Machine-learning estimates, not calculations

ML-predicted r2SCAN+rVV10 gives GaP (110) on an YNiSb (110) substrate a work of separation W_sep of 1.48 J/m^2.